Estimates, from a fitted model

Columns: ML-estimated rigidity modulus [GPa]; ML-estimated enthalpy of formation from the elements [eV/atom]; ML-estimated θ_D [K]; ML-estimated melting point [K]; ML-estimated Young's modulus [GPa]
tetragonal RhSeF (P4/nmm, no. 129) = 28.8, -1.07, 250, 1186, 73
cubic Zr2.75Cr0.25 (Fd-3m, no. 227) = 31.4, -0.03, 230, 1583, 80
orthorhombic Cu2Al0.04Ge0.96Se3 (Imm2, no. 44) = 22.9, -0.31, 250, 981, 58
hexagonal InCl2 (P63/mmc, no. 194) = 6.6, -1.20, 140, 522, 17
orthorhombic TlSeF5 (Pnma, no. 62) = 7.0, -1.76, 150, 437, 18
cubic In3Al4.92Fe0.08O12 (Ia-3d, no. 230) = 96, -2.84, 630, 2103, 250
Ti3Si0.43Ge0.57C2 = 133, -0.90, 730, 2451, 320
V5Ga3Zr4 = 51, -0.36, 310, 1685, 140
Nb0.77Ti0.23 = 33.7, -0.06, 260, 2127, 90
Co2MgS4 = 39.7, -0.77, 390, 1484, 100
Pd3Tl2N2 = 31.3, 0.06, 200, 938, 80
cubic Mg2Se (Pn-3m, no. 224) = 22.6, -0.90, 320, 1402, 58
Mn2.43Fe0.4418Mg0.0282Sr0.12Al1.98Si3O12 = 96, -2.94, 720, 1701, 230
V0.71Ni0.29 = 78, -0.14, 460, 1599, 210
Ta0.9Nb0.1C0.994 = 222, -0.74, 610, 3906, 514
Y2SrF8 = 42.4, -4.41, 410, 1372, 110
orthorhombic PdMoSe (Cmcm, no. 63) = 35.4, -0.39, 220, 1234, 100
Na0.75K0.25F = 25.5, -2.97, 430, 1149, 62
InV7Er3Y3O28 = 49.7, -3.04, 430, 1890, 130
V2CeSr2N6 = 57, -1.30, 420, 1668, 150
AgLuSe2 = 24.2, -1.31, 190, 1427, 63
OSi2V2 (Cmc21) = 90, -1.12, 570, 1867, 220
Al2BaDy2O7 = 96, -3.66, 520, 2055, 230
CaH4W0.2Cr0.8O6 = 17.8, -1.71, 360, 781, 46
Al0.906Ga0.028Fe0.156Cu0.91 = 63, -0.22, 420, 1131, 170
CaMgTi2O6 = 103, -3.36, 670, 1979, 260
Pt0.912Ni2.128Al0.88Ta0.08 = 85, -0.55, 380, 1583, 230
DySiPd = 58, -1.04, 300, 1877, 150
Ga2SrTb2O7 = 77, -3.14, 490, 1903, 200
tetragonal Al7Ga2Co (P4/mnc, no. 128) = 46.0, -0.20, 420, 950, 120
Ti0.19V0.81 = 38.4, -0.04, 340, 1814, 100
CdAs0.1P1.9 = 27.1, -0.20, 300, 1016, 75